Machine-learning estimates for possibly hypothetical materials.

At the ML-DFT-r2SCAN level, the (113) surface of NdCo2Pd4InCu (space group P4mm) shows a surface formation energy of 1.42 J/m².

According to ML-r²SCAN+rVV10 with HSE06 band edges, monoclinic NdSe2(100) on a rhombohedral InSe(0001) substrate (remark: 4f levels left out) has a valence band step from InSe to NdSe2 of 0.27 eV.

At the ML-DFT-PBEsol level, Ti2BC (space group Cc) shows a resistivity ρ at 300 K of 20.9 μΩ·cm.

At the ML-r²SCAN+rVV10 level, K(110)/ε-TaN-structured TaN(11−20) (remark: this method failed a lab check) shows an interfacial work of separation of 0.97 J/m².

At the ML-DFT-r2SCAN level, Ti3HoNaO8 (space group P-1) (temperature: 300 K) shows an isotopically pure lattice thermal conductivity of 2.64 W/(m·K).

At the ML-DFT-r2SCAN level, CaN2(001) surface (space group I4/mmm) (from the bulk band edges) shows an ionization energy of 3.43 eV.

According to ML-DFT-r2SCAN, Ti7Zr2AsN5(11-20) surface (space group P3m1) has a workfunction of 3.37 eV.

According to ML-r²SCAN+rVV10, BL Bi2Te2Se (remark: this method failed a lab check) has a work of adhesion of 0.294 J/m².

At the ML-DFT-HSE06 level, Sn incorporated on the Bi sublattice (Sn_{Bi}) in Bi2Mg2Ba (space group P-3m1) (remark: further charges may be stable) shows a (0/+1) level relative to the valence band maximum of 0.01 eV.

According to ML-r²SCAN+rVV10 with HSE06 band edges, a film of hexagonal WB2(0001) on cubic NaF(100) (remark: this method failed a lab check) has a Φ_Bn of 2.82 eV.

According to ML-DFT-r2SCAN, Pb15Zr16CrO48 (space group P1) has a predicted electronic band gap of 1.06 eV.

According to ML-r²SCAN+rVV10 with HSE06 band edges, rock-salt NdN(100) on a cubic Ca3BiN(100) substrate (remark: 4f levels left out) has a valence band step from Ca3BiN to NdN of -1.12 eV.